Surrogate-model predictions

estimated r2SCAN predicts that titanium-vacancy-assisted migration of titanium-site iron in anatase titanium(IV) oxide (net charge -5) has a migration barrier of 2.02 eV.

surrogate r2SCAN gives molybdenum-vacancy-assisted migration of molybdenum-site zinc in bcc molybdenum a migration barrier of 1.53 eV.

ML-predicted HSE06 gives a defect pair of iron replacing boron and zirconium replacing boron (FeB–ZrB) in c-boron monoarsenide a pair binding energy (> 0 is attractive) for Fe_B^+ + Zr_B^+ ⇌ (Fe_B-Zr_B)^2+ of -0.07 eV.

ML-HSE06 predicts that a defect pair of zirconium replacing yttrium and the iron interstitial (Zr_Y–Fe_i) in cubic yttrium sesquioxide (remark: shallow levels aren't counted) has a (+/2+) double donor level above the valence band of 3.42 eV.